Output of a DFT surrogate for materials that may not exist (not first-principles results)

When Bi₂CuB₄O₁₀ [P2₁/c] is calculated with ML-r²SCAN and HSE06, the low-frequency dielectric constant is 14.2.
We ran an ML model of a dielectric-dependent hybrid + spin-orbit coupling on a La₀.₅Bi₀.₅Al₀.₇₅Sc₀.₂₅O₃/Sr₀.₅Pb₀.₅HfO₃ heterostructure, strained to SrZrO₃ (001) (remark: this method failed a lab check) and found that its band offset VBM(La₀.₅Bi₀.₅Al₀.₇₅Sc₀.₂₅O₃) − VBM(Sr₀.₅Pb₀.₅HfO₃) is -0.47 eV.